Estimated by a model fitted to DFT

We ran ML-r2SCAN+rVV10 on the rock salt-structured TaN(001)/Ta(110) interface (remark: this method has passed no lab check, and failed one on pairs that react) and found that its interfacial cleavage energy is 3.48 J m-2. We ran ML-r2SCAN+rVV10 on PdHg(101) on Rh(111) and found that its work of separation (WoS) is 3.06 J m-2. We ran ML-r2SCAN+rVV10 on SrTl(110) on Hf₅Ge₃(10-10) and found that its work of separation (WoS) is 2.3 J m-2. We ran ML-r2SCAN+rVV10 on MgBr₂(0001) on Ag₂O(110) and found that its work of separation (WoS) is 0.42 J m-2. When P-3m1 SrMg2N2(0001) on Pnma BaCO3(001) is calculated with ML-r2SCAN+rVV10, the work of separation (WoS) is 0.71 J m-2. We ran ML-r2SCAN+rVV10 on Mo₅Si₃(101) on TaSe₃(001) and found that its work of separation (WoS) is 1.9 J m-2. We ran ML-r2SCAN+rVV10 on NiSi(111) on Cu₂CdSnTe₄(001) (remark: this method failed a lab check: work of separation) and found that its work of separation (WoS) is 1.5 J m-2. When ScNi₂(111) on TbZn(111) is calculated with ML-r2SCAN+rVV10, the work of separation (WoS) is 3.51 J m-2.